Estimates, from a fitted model

# ML-estimated volume per atom [Å³]; ML-estimated thermal conductivity [W/(m K)]; ML-estimated formation enthalpy per atom [eV/at.]
Pb2FeOsO6 [Fm-3m] | 12.60 2.67 -1.35
K2H4P2Se7 | 23.7 0.97 -0.46
HgH6C5O4 [R-3, #148] | 10.52 1.68 -0.46
lithium selenide (LiSe3) | 22.9 1.33 -0.49
Nd-Co-Al compound NdCoAl | 19.24 7.0 -0.39
Ca3PtO8Fe2 | 11.67 2.89 -2.24
MoAlAs3O10 | 13.80 2.27 -1.84
AlBH10C1.94Os0.06 | 9.73 2.64 -0.11
Zn3La2N4O14 | 12.79 1.33 -1.48
Sr3BrF5 | 17.61 2.22 -3.95
Ag4H2RuN6O13 | 12.77 0.86 -0.26
aluminum cesium iodide (AlCsI4) [Pnma, #62] | 46.5 0.434 -1.22
Ce2Sn2F | 26.0 2.38 -1.73
Sr3Al2Br2O5 | 17.22 2.13 -3.18
KBaO2 | 19.75 1.90 -2.09
NiMn2Ba2Se2S2 | 23.4 1.11 -1.46
calcium sodium aluminum sulfide (CaNaAlS3) | 22.3 2.08 -1.78
CuRbC3S3N3 [P21/m, #11] | 20.1 1.59 -0.01
terbium oxide (Tb3O2) [P42/mnm, #136] | 18.05 8.4 -2.49
Ce2MnSi3 | 20.2 2.53 -0.73
AgCoS2O8 | 12.12 2.09 -1.33
chromium zinc oxide (Cr12Zn17O29) | 11.04 5.3 -1.94
Cu10BrOF4 | 13.53 1.04 -0.81
Nd-V-Rh compound Nd3VRh5 | 18.35 9.1 -0.60